Compound; Method; Remark; Density (d) [g/cm³]
amorphous Co0.75B0.13Fe0.12; ML-r²SCAN; a learned potential made the glass; 8.41
amorphous Si0.87Ti0.1Al0.03Ox; ML-r2SCAN+rVV10; a learned potential made the glass; 2.30
amorphous hafnium zirconium oxynitride (Hf0.68Zr0.32O1.825N0.117); ML-r2SCAN+rVV10; a learned potential made the glass; 8.30
amorphous B91Ba9 oxynitride with 39% N; ML-r2SCAN+rVV10; a learned potential made the glass; 2.53
amorphous Ni0.5B0.22Co0.21Si0.07; ML-r²SCAN; a learned potential made the glass; 7.98
amorphous Fe0.59B0.22Zr0.19; ML-r²SCAN; a learned potential made the glass; 7.05
amorphous Sb34In21Se45; ML-r2SCAN+rVV10; a learned potential made the glass; 5.67
amorphous zinc indium tin oxide (In/(Zn+In+Sn) = 0.31, Sn/(Zn+In+Sn) = 0.08); ML-r2SCAN+rVV10; a learned potential made the glass; 6.20
amorphous Al93Sr7 oxide; ML-r2SCAN+rVV10; a learned potential made the glass; 3.26
amorphous Si0.63Sr0.13B0.14Ti0.1O1.8; ML-r2SCAN+rVV10; a learned potential made the glass; 2.67
amorphous Sn0.45Al0.41Hf0.14O1.79; ML-r2SCAN+rVV10; a learned potential made the glass; 5.97
amorphous Ga47In38As15 oxide; ML-r2SCAN+rVV10; a learned potential made the glass; 5.78
amorphous Bi51Fe49 oxide; ML-r2SCAN+rVV10; a learned potential made the glass; 7.45
amorphous Te0.68Ge0.16P0.16; ML-r2SCAN+rVV10; a learned potential made the glass; 5.17
amorphous TeHfTiOx (Te:Hf:Ti = 42:40:18); ML-r2SCAN+rVV10; a learned potential made the glass; 6.53
amorphous indium zinc tin oxide (Zn/(In+Zn+Sn) = 0.34, Sn/(In+Zn+Sn) = 0.23); ML-r2SCAN+rVV10; a learned potential made the glass; 6.50
amorphous Te0.4Se0.35Sb0.25; ML-r2SCAN+rVV10; a learned potential made the glass; 5.50
melt-quenched amorphous (PbO)0.622(Y2O3)0.111(SiO2)0.211(ZrO2)0.056; ML-r2SCAN+rVV10; a learned potential made the glass; 6.73
amorphous B47Au32Ge17P4 oxide; ML-r2SCAN+rVV10; a learned potential made the glass; 4.87
amorphous Se0.6As0.33Ge0.07; ML-r2SCAN+rVV10; a learned potential made the glass; 4.34
amorphous selenium-sulfur (75 at.% Se and 25 at.% S); ML-r2SCAN+rVV10; a learned potential made the glass; 3.67
amorphous hafnium tantalum aluminum oxynitride (Hf0.71Ta0.22Al0.07O1.483N0.394); ML-r2SCAN+rVV10; a learned potential made the glass; 9.22
amorphous silicon aluminum oxynitride (Si0.9Al0.1O1.3N0.433); ML-r2SCAN+rVV10; a learned potential made the glass; 2.52
amorphous La63Pb37 oxide; ML-r2SCAN+rVV10; a learned potential made the glass; 6.95